Estimated by a model fitted to DFT

According to surrogate r²SCAN+rVV10, F-43m InP(111)B on P63mc CdS(0001)B has a work of separation of 1.07 J/m2.
At the surrogate r²SCAN+rVV10 level, SrAg<sub>5</sub>(0001) (P6/mmm)/Ti<sub>2</sub>AlN(0001) (P6<sub>3</sub>/mmc) shows a work of separation of 3.12 J/m2.
According to surrogate r²SCAN+rVV10, Ti<sub>3</sub>O(0001) (P-31c)/PrH<sub>2</sub>(111) (Fm-3m) has a work of separation of 2.32 J/m2.
At the surrogate r²SCAN+rVV10 level, F-43m GaP(100) on P4/nmm ThOS(001) shows a work of separation of 0.97 J/m2.